Estimated by a model fitted to DFT

## P4/mmm MnPd(110) on Cc Ga2Se3(010)
surrogate r2SCAN+rVV10 results
remark: this method failed a lab check: work of separation
work of separation W_sep: 1.37 J/m2

## HoMg(100) with a Rh(111) overlayer
surrogate r2SCAN+rVV10 results
work of separation W_sep: 4.31 J/m2

## PdS(110) with a NbAs2(10-1) overlayer
surrogate r2SCAN+rVV10 results
remark: this method failed a lab check: work of separation
work of separation W_sep: 1.43 J/m2

## MnTe(0001) with a GaAs(111)B overlayer
surrogate r2SCAN+rVV10 results
work of separation W_sep: 0.77 J/m2

## HgF2(110) with a NiAl(110) overlayer
surrogate r2SCAN+rVV10 results
remark: this method failed a lab check: work of separation
work of separation W_sep: 2.88 J/m2

## Cmcm ScSi(001) on F-43m CdTe(110)
surrogate r2SCAN+rVV10 results
remark: this method failed a lab check: work of separation
work of separation W_sep: 0.87 J/m2

## CrB(111) with a CoGe2(110) overlayer
surrogate r2SCAN+rVV10 results
work of separation W_sep: 3.34 J/m2

## Si3Ge(210) [diamond structure (310)] with an ErAs(100) overlayer
surrogate r2SCAN+rVV10 results
remark: this method failed a lab check: work of separation
work of separation W_sep: 1.24 J/m2

## ZnP2(001) with a V(110) overlayer
surrogate r2SCAN+rVV10 results
remark: this method failed a lab check: work of separation
work of separation W_sep: 2.47 J/m2

## Ir3Si(110) with a Th(111) overlayer
surrogate r2SCAN+rVV10 results
work of separation W_sep: 5.24 J/m2

## SrAgP(10-12) with a KCuO2(010) overlayer
surrogate r2SCAN+rVV10 results
work of separation W_sep: 0.89 J/m2

## PrB6(111) with a MgPd(111) overlayer
surrogate r2SCAN+rVV10 results
work of separation W_sep: 2.01 J/m2

## Pb3O4(110) with a CaWO4(101) overlayer
surrogate r2SCAN+rVV10 results
work of separation W_sep: 0.8 J/m2

## ZrRu(110) with an IrGe(101) overlayer
surrogate r2SCAN+rVV10 results
work of separation W_sep: 4.1 J/m2

## Fd-3m LaNi2(100) on I4/mmm Ca2ZnN2(001)
surrogate r2SCAN+rVV10 results
remark: this method failed a lab check: work of separation
work of separation W_sep: 1.77 J/m2

## CsGeI3(11-20) with a TaN(10-10) [P-6m2] overlayer
surrogate r2SCAN+rVV10 results
remark: this method failed a lab check: work of separation
work of separation W_sep: 0.26 J/m2

## SrGeO3(11-1) with a Pd4S(110) overlayer
surrogate r2SCAN+rVV10 results
remark: this method failed a lab check: work of separation
work of separation W_sep: 0.99 J/m2

## Pm-3m FeRh(100) on R-3c Ni3C(11-23)
surrogate r2SCAN+rVV10 results
work of separation W_sep: 4.71 J/m2

## Cs2ZrCl6(110) with a TiO2(101) [I4_1/amd] overlayer
surrogate r2SCAN+rVV10 results
work of separation W_sep: 0.34 J/m2

## P6/mmm NbB2(0001) on P4/n SrBr2(100)
surrogate r2SCAN+rVV10 results
remark: this method failed a lab check: work of separation
work of separation W_sep: 0.83 J/m2

## hexagonal CdSe(11-20) with a HfSi2(010) overlayer
surrogate r2SCAN+rVV10 results
remark: this method failed a lab check: work of separation
work of separation W_sep: 1.55 J/m2

## YGe(111) with a Hf5Si3(10-10) overlayer
surrogate r2SCAN+rVV10 results
work of separation W_sep: 2.42 J/m2

## Gd2BiO2(001) with a BaMoO3(110) overlayer
surrogate r2SCAN+rVV10 results
work of separation W_sep: 2.14 J/m2

## PrOBr(001) with a ZnSe(110) overlayer
surrogate r2SCAN+rVV10 results
work of separation W_sep: 0.22 J/m2

## Mg(0001) on AlF3(01−12)
surrogate r2SCAN+rVV10 results
remark: this method failed a lab check: a work of adhesion's change between two substrates
work of separation W_sep: 0.49 J/m2

## Pm-3m VTc(110) on P-3m1 La2O2S(01-11)
surrogate r2SCAN+rVV10 results
remark: this method failed a lab check: work of separation
work of separation W_sep: 1.57 J/m2

## SrAgP(0001) with a MgF2(100) overlayer
surrogate r2SCAN+rVV10 results
work of separation W_sep: 0.64 J/m2

## P6/mmm VB2(10-12) on Cmcm InBr(010)
surrogate r2SCAN+rVV10 results
remark: this method failed a lab check: work of separation
work of separation W_sep: 1.48 J/m2

## Al(001) on La2SiO5(−101)
surrogate r2SCAN+rVV10 results
remark: this method failed a lab check: a work of adhesion's change between two substrates
work of separation W_sep: 0.94 J/m2

## Pd3P2S8(0001) with a Ti3Al(0001) overlayer
surrogate r2SCAN+rVV10 results
remark: this method failed a lab check: work of separation
work of separation W_sep: 1.53 J/m2

## Ca(111) on Ta2O5(110)
surrogate r2SCAN+rVV10 results
remark: this method failed a lab check: a work of adhesion's change between two substrates
work of separation W_sep: 2.11 J/m2

## Im-3m Li(110) on R-3m KYS2(10-14)
surrogate r2SCAN+rVV10 results
remark: this method failed a lab check: work of separation
work of separation W_sep: 0.55 J/m2